ZrO<sub>2</sub> (001) (P4<sub>2</sub>/nmc)/Th<sub>2</sub>N<sub>2</sub>Te (101) (I4/mmm) was studied in ML-r²SCAN+rVV10 with HSE06 band edges, where its barrier height for electrons going from Th<sub>2</sub>N<sub>2</sub>Te to ZrO<sub>2</sub> equals -0.5 eV.
Within ML-r²SCAN+rVV10 with HSE06 band edges, Pn-3m Cu2O(110) on P4/nmm BiOI(001) is found to have a barrier height for electrons going from BiOI to Cu<sub>2</sub>O of 1.8 eV.
YSF (0001) (P6<sub>3</sub>/mmc)/DyCl<sub>3</sub> (010) (Cmcm) was studied in ML-r²SCAN+rVV10 with HSE06 band edges (remark: 4f levels left out), where its barrier height for electrons going from DyCl<sub>3</sub> to YSF equals 0.6 eV.
Within ML-r²SCAN+rVV10 with HSE06 band edges, InNbO<sub>4</sub> (010) (P2/c)/LaCuOS (001) (P4/nmm) is found to have a barrier height for electrons going from LaCuOS to InNbO<sub>4</sub> of -0.8 eV.
Within ML-r²SCAN+rVV10 with HSE06 band edges, YOF (0001) (R-3m)/YScO<sub>3</sub> (110) (Pnma) is found to have a barrier height for electrons going from YScO<sub>3</sub> to YOF of -0.5 eV.
Within ML-r²SCAN+rVV10 with HSE06 band edges, FeGa<sub>3</sub> (101) (P4<sub>2</sub>/mnm)/MoSe<sub>2</sub> (0001) (P6<sub>3</sub>/mmc) is found to have a barrier height for electrons going from MoSe<sub>2</sub> to FeGa<sub>3</sub> of -0.1 eV.
RbYS<sub>2</sub> (0001) (R-3m)/AgAlSe<sub>2</sub> (110) (I-42d), coincidence cell 2 was studied in ML-r²SCAN+rVV10 with HSE06 band edges, where its barrier height for electrons going from AgAlSe<sub>2</sub> to RbYS<sub>2</sub> equals 2.8 eV.
Within ML-r²SCAN+rVV10 with HSE06 band edges, C2/m Ga2O3(100) on C2/m MgMoO4(110) is found to have a barrier height for electrons going from MgMoO<sub>4</sub> to Ga<sub>2</sub>O<sub>3</sub> of -0.9 eV.
Nb<sub>2</sub>O<sub>5</sub> (100) (C2/c)/ZnSiN<sub>2</sub> (010) (Pna2<sub>1</sub>) was studied in ML-r²SCAN+rVV10 with HSE06 band edges, where its barrier height for electrons going from ZnSiN<sub>2</sub> to Nb<sub>2</sub>O<sub>5</sub> equals -1.6 eV.
Within ML-r²SCAN+rVV10 with HSE06 band edges, Ba<sub>3</sub>As<sub>2</sub>O<sub>8</sub> (01-12) (R-3m)/Na<sub>3</sub>OCl (100) (Pm-3m) is found to have a barrier height for electrons going from Na<sub>3</sub>OCl to Ba<sub>3</sub>As<sub>2</sub>O<sub>8</sub> of 0.8 eV.
Within ML-r²SCAN+rVV10 with HSE06 band edges, LiH (100) (Fm-3m)/BaHCl (001) (P4/nmm) is found to have a barrier height for electrons going from BaHCl to LiH of 0.7 eV.
P213 RuSi(100) on R-3c Al2O3(0001), fit 2 was studied in ML-r²SCAN+rVV10 with HSE06 band edges, where its barrier height for electrons going from Al<sub>2</sub>O<sub>3</sub> to RuSi equals -4.1 eV.
Within ML-r²SCAN+rVV10 with HSE06 band edges, P63mc CdBr2(0001) [4H polytype] on I-4 Cu2ZnSnS4(100) is found to have a barrier height for electrons going from Cu<sub>2</sub>ZnSnS<sub>4</sub> to CdBr<sub>2</sub> of 1.1 eV.
Cu<sub>2</sub>CdSnS<sub>4</sub> (001) (I-42m)/BaTiO<sub>3</sub> (11-20) (R3m) was studied in ML-r²SCAN+rVV10 with HSE06 band edges, where its barrier height for electrons going from BaTiO<sub>3</sub> to Cu<sub>2</sub>CdSnS<sub>4</sub> equals -0.4 eV.
KLuS<sub>2</sub> (10-14) (R-3m)/BaO (100) (Fm-3m) was studied in ML-r²SCAN+rVV10 with HSE06 band edges, where its barrier height for electrons going from BaO to KLuS<sub>2</sub> equals 0.9 eV.
Within ML-r²SCAN+rVV10 with HSE06 band edges, R-3c InF3(01-12) on P63mc ZnO(11-20), fit 3 is found to have a barrier height for electrons going from ZnO to InF<sub>3</sub> of 1.0 eV.